Machine-learning estimates, not calculations

P63/mmc Ru(10-10) on I4/mcm W2B(211) | estimated r2SCAN+rVV10 | ideal work of separation (W_sep): 5.93 J m⁻²
ZrTe5(010)/V3Ge(110) interface | estimated r2SCAN+rVV10 | ideal work of separation (W_sep): 2.78 J m⁻²
Mg(10-11)/VFeSb(110) interface | estimated r2SCAN+rVV10 (remark: this method failed a lab check: work of separation) | ideal work of separation (W_sep): 2.19 J m⁻²
ScPt3(100)/AgInTe2(001) interface | estimated r2SCAN+rVV10 (remark: this method failed a lab check: work of separation) | ideal work of separation (W_sep): 2.33 J m⁻²
P63/mmc Na3P(0001) on F-43m BN(110) | estimated r2SCAN+rVV10 | ideal work of separation (W_sep): 0.69 J m⁻²
HoRh(110)/Ge(110) interface | estimated r2SCAN+rVV10 (remark: this method failed a lab check: work of separation) | ideal work of separation (W_sep): 2.7 J m⁻²
HgPo(110)/cubic C(111) interface | estimated r2SCAN+rVV10 (remark: this method failed a lab check: work of separation) | ideal work of separation (W_sep): 2.07 J m⁻²
NiAl(110)/KZnF3(110) interface | estimated r2SCAN+rVV10 (remark: this method failed a lab check: work of separation) | ideal work of separation (W_sep): 0.81 J m⁻²